A fitted model's guesses for possibly hypothetical materials

ML-r2SCAN run on La3Zn2Cu3Pd4Au3 (Imm2) (remark: probably metallic, and in good metals electrons carry most of the heat) finished: minimal lattice thermal conductivity (k_min) = 0.554 W/m-K
ML-r2SCAN run on Ca2CuRh4B4 (Fmmm) (remark: probably metallic, and in good metals electrons carry most of the heat) finished: minimal lattice thermal conductivity (k_min) = 1.32 W/m-K
ML-r2SCAN run on In3Cu2Y2 (#12) (remark: probably metallic, and in good metals electrons carry most of the heat) finished: minimal lattice thermal conductivity (k_min) = 0.658 W/m-K
ML-r2SCAN+rVV10 run on Ga2ZnTe2S2 (#1) finished: minimal lattice thermal conductivity (k_min) = 0.557 W/m-K
ML-r2SCAN run on Ni7Ti6MgBa (#12) (remark: probably metallic, and in good metals electrons carry most of the heat) finished: minimal lattice thermal conductivity (k_min) = 0.85 W/m-K
ML-r2SCAN run on Mn2N (P-31m) (remark: probably metallic, and in good metals electrons carry most of the heat) finished: minimal lattice thermal conductivity (k_min) = 1.49 W/m-K
ML-r2SCAN run on ThY6Se8 (#225) (remark: probably metallic, and in good metals electrons carry most of the heat) finished: minimal lattice thermal conductivity (k_min) = 0.624 W/m-K
ML-r2SCAN run on HfAlCuTe4 (#74) (remark: probably metallic, and in good metals electrons carry most of the heat) finished: minimal lattice thermal conductivity (k_min) = 0.458 W/m-K
ML-r2SCAN run on Ga3Si2 (#2) (remark: probably metallic, and in good metals electrons carry most of the heat) finished: minimal lattice thermal conductivity (k_min) = 0.797 W/m-K
ML-r2SCAN+U+rVV10 run on MoWO2 (#189) (remark: probably metallic, and in good metals electrons carry most of the heat) finished: minimal lattice thermal conductivity (k_min) = 1.14 W/m-K
ML-r2SCAN run on Zn5Ag6Si (#71) (remark: probably metallic, and in good metals electrons carry most of the heat) finished: minimal lattice thermal conductivity (k_min) = 0.662 W/m-K
ML-r2SCAN run on Mg2AsS (#166) (remark: probably metallic, and in good metals electrons carry most of the heat) finished: minimal lattice thermal conductivity (k_min) = 1.00 W/m-K